C7H13P3 [P-1]; ML-r2SCAN+rVV10; bulk modulus (K) 9 GPa
Ni2CrSn [P4/mmm, #123]; ML-r2SCAN; bulk modulus (K) 151 GPa
TiRh2Au [P4/mmm]; ML-r2SCAN; bulk modulus (K) 228 GPa
ZrCoSi [Pnma, #62]; ML-r2SCAN; bulk modulus (K) 165 GPa
NiPt2InTe2 [P6_3/mmc, #194]; ML-r2SCAN; bulk modulus (K) 87 GPa
MgFe6Cu5Rh2 [C2/m, #12]; ML-r2SCAN; bulk modulus (K) 157 GPa
Nb2O5 [Cmcm]; ML-r2SCAN; bulk modulus (K) 112 GPa
Zn2CoO3Br [P4/nmm]; ML-r2SCAN+U; bulk modulus (K) 65 GPa